Formula; Method; ΔG_seg (bulk → GB) [eV]
H impurity in Ni at T = 850 K; ML-r2SCAN; -0.26
H impurity in Pt at T = 900 K; ML-r2SCAN; -0.11
Ge impurity in Ni at T = 550 K; ML-r2SCAN; -0.38
Cl impurity in Mo at T = 800 K; ML-r2SCAN; -2.21
Br impurity in Ru at T = 400 K; ML-r2SCAN; -1.63
Nb impurity in Mo at T = 850 K; ML-r2SCAN; -0.11
O in Au at 900 K; ML-r2SCAN; -0.34
Mo impurity in Pd at T = 750 K; ML-r2SCAN; -0.17
Zn impurity in Ni at T = 450 K; ML-r2SCAN; -0.18
La in Ag at 600 K; ML-r2SCAN; -0.93
K impurity in Ti at T = 550 K; ML-r2SCAN; -0.53
Zn impurity in Ru at T = 900 K; ML-r2SCAN; -0.46